| Compound | Symmetry | Method | Remark | top zone-centre optical mode [cm-1] |
|---|---|---|---|---|
| Ba3Cu2Zn2As4 | P-3m1 | ML-r²SCAN+rVV10 | without LO-TO splitting | 203 |
| Ni2FeSbO6 | Pna2_1 | ML-r²SCAN+U | without LO-TO splitting | 736 |
| Sr2La2O5 | P-3m1 | ML-r²SCAN0 | without LO-TO splitting | 513 |
| Ba2VS4 | P2_1/m | ML-r²SCAN+U+rVV10 | without LO-TO splitting | 469 |